The numbers that follow are not calculations or measurements: all are machine-learned estimates of what the specified method would give. Some random noise has been added.

Method: ML-estimated r2SCAN+rVV10; property: work of adhesion (energy per area to part the interface into relaxed surfaces, leaving the impurity where the energy is lower); structure: Au(111)/Ni2Si(210) (Co2Si structure) with Zr at a coverage of 0.75 ML between film and substrate (remark: this method has passed no lab check, and failed one on pairs that react); value: 4.3 J/m².
This section concerns C at an interstitial site at the Si(001) face beneath a layer of Er (hcp) (remark: an idealized interface), whose segregation energy in ML-estimated r2SCAN is -3.3 eV.
For Ge with substitutional Se sitting right next to the Na_i defect, ML-estimated HSE06 gives the neutral complex binding energy as 0.4 eV.
For the neutral-pair binding energy (positive when the pair is more stable than its separate neutral parts) for Al at an interstitial site as a nearest neighbour of Al occupying one Si site in SiGe, ordered as zinc blende (the real alloy is random), the ML-estimated HSE06 value is 1.7 eV.
System: an interface holding Zr at 6.3 atoms per nm² between Ti(0001) and WC-ended W2C(110) (ζ-Fe2N structure) (remark: not checked against measurements); functional: ML-estimated r2SCAN; separation energy per unit area (after relaxation, impurity kept on the side that minimizes the energy): 3.6 J/m².
For the interstitial binding energy (relative to the existing neutral cluster and a distant neutral interstitial, positive if bound) for an interstitial Na atom added to a single Sb2V defect in germanium, the ML-estimated HSE06 value is about 1.2 eV.
The ML-estimated HSE06 value of the pair binding energy for substitutional Pt on the C site paired with the B_i defect at nearest-neighbour distance in diamond (remark: all defects neutral) is about 3.97 eV.
Based on ML-estimated r2SCAN, the interfacial segregation energy (energy at the preferred interface site, taking the semiconductor interior as zero) for interstitial Cu at the boundary between Si(001) and a film of amorphous Ba0.8La0.2O1.1 (remark: an idealized interface; a learned potential made the glass) is estimated at -0.2 eV.
The short answer is that the ML-estimated r2SCAN bulk-to-interface transfer energy (dopant energy at the best interface site minus that in the semiconductor) for Co at an interstitial site at the SiGe(001) face beneath a layer of YSi (remark: an idealized interface) is about -2.1 eV.
ML-estimated r2SCAN | substitutional As on the Si site at the interface of Si(001) with an overlayer of GdSi2 (ThSi2 type) (remark: an idealized interface) | segregation energy per dopant atom | -1.40 eV
Within the ML-estimated r2SCAN approximation, the segregation energy (energy change on moving the dopant from inside the semiconductor to its most stable interface site) for one Sc atom in an interstitial position at the interface that SiGe(001) forms with YGe (remark: an idealized interface) takes the value -1.9 eV.
Q: What is the ML-estimated HSE06 pairwise binding energy for Mo substituting for Ga next to a single O interstitial in In0.5Ga0.5As, with In and Ga in alternate (001) planes (the real alloy is mostly random) (remark: all defects neutral)? A: 1.28 eV.
System: the first-neighbour pair formed by Sr on the Ge sublattice and a single Mo interstitial in Ge; functional: ML-estimated HSE06; neutral binding energy (referenced to the two isolated neutral defects, positive if pairing is favoured): 2.0 eV.
For the F_O substitutional defect in the first coordination shell of the Pt_i defect in SiO2, the ML-estimated HSE06 neutral complex binding energy is 1.4 eV.
As for a film of Pb(001) on WSi2(110) (molybdenum disilicide structure) with 1.3e15 atoms/cm² of S at the interface (remark: not checked against measurements), the work of adhesion (energy per area to part the interface into relaxed surfaces, leaving the impurity where the energy is lower) with ML-estimated r2SCAN comes out at 0.6 J/m².
In the ML-estimated r2SCAN+rVV10 description of B-ended aluminium diboride-type ZrB2(0001) coated with Al(111), with 3.3e14 atoms/cm² of N at the boundary (remark: this method has passed no lab check, and failed one on pairs that react), the relaxed separation work is 3.0 J/m2.
Entry for monolayer MoTe2 with the Se-on-Mo substitution sitting right next to an adsorbed S atom: ML-estimated HSE06 pair binding energy (energy of the isolated neutral defects minus that of the neutral pair) = about 1.5 eV.
